Estimated by a model fitted to DFT

| Compound | Functional | Remark | Result |
|---|---|---|---|
| La (111) in contact with V-terminated VB2 (0001) | surrogate r²SCAN+rVV10 | this method has passed no lab check, and failed one on pairs that react | separation work 3.08 J/m² |
| AuSn4 (010) with a Fe (110) overlayer | surrogate r²SCAN+rVV10 | - | ideal work of separation (W_sep) 2.78 J/m² |
| ScNiBi (110) with an Ag3PO4 (110) overlayer | surrogate r²SCAN+rVV10 | - | ideal work of separation (W_sep) 1.98 J/m² |
| P6/mmm BaAg5(11-21) on P21/m TiS3(101) | surrogate r²SCAN+rVV10 | this method failed a lab check: work of separation | ideal work of separation (W_sep) 0.94 J/m² |
| P63/mmc Mg(0001) on P63/mmc CuScO2(10-10) | surrogate r²SCAN+rVV10 | this method failed a lab check: work of separation | ideal work of separation (W_sep) 0.96 J/m² |
| PbTe (100) with a MoP (0001) overlayer | surrogate r²SCAN+rVV10 | this method failed a lab check: work of separation | ideal work of separation (W_sep) 2.7 J/m² |
| LiF (100) with a MgSe2 (100) overlayer | surrogate r²SCAN+rVV10 | - | ideal work of separation (W_sep) 0.26 J/m² |
| MnIr (101) with a NdTe (100) overlayer | surrogate r²SCAN+rVV10 | - | ideal work of separation (W_sep) 2.29 J/m² |
| SrMoO4 (112) with a Nb3Au (100) overlayer | surrogate r²SCAN+rVV10 | this method failed a lab check: work of separation | ideal work of separation (W_sep) 1.83 J/m² |
| Pm-3n Mo3Si(111) on P63/mmc Na3As(0001) | surrogate r²SCAN+rVV10 | this method failed a lab check: work of separation | ideal work of separation (W_sep) 1.48 J/m² |
| La(111) on ZnTiO3(0001) (ilmenite structure) | surrogate r²SCAN+rVV10 | this method failed a lab check: a work of adhesion's change between two substrates | separation work 2.21 J/m² |
| RbLuO2 (10-14) with a P (010) overlayer | surrogate r²SCAN+rVV10 | - | ideal work of separation (W_sep) 0.44 J/m² |